According to ML-r2SCAN meta-GGA, tetragonal Cu1 Mn1 Pd1 Pt1(112) surface (I-4m2) has a WF of 4.76 eV. According to ML-r2SCAN meta-GGA, monoclinic N6 Ta3 Ti1(110) surface (P21/c) has a WF of 4.28 eV.